Crystal	Functional	Remark	Work of separation [J/m²]
Fe(110) on top of Mo<sub>2</sub>N(100)	ML-r²SCAN+rVV10	this method failed a lab check	3.97